Estimates, from a fitted model

# ML-estimated refraction index; ML-estimated bulk modulus [GPa]; ML-estimated optical dielectric constant; ML-estimated total thermal conductivity [W m⁻¹ K⁻¹]; ML-estimated static relative permittivity
RbSiNO, 1.7 70 3.0 3.2 8.2
Ru2CeSr3O9, 2.4 137 6.2 2.0 23.1
CuIrBr6, 2.5 15.2 7.7 1.1 6.8
CoBTe3, 3.8 44.6 15 3.0 16.6
Ce0.8La0.2O1.885, 2.3 184 5.3 6.5 23.7
BaCo2(PTe4)2·H2Te, 3.2 22.4 9 1.0 15.1
Ag8Tl2Ba2Te5O22, 2.1 73 4.3 0.70 14.7
N2H8RbCl6, 1.6 12.2 2.5 0.75 5.3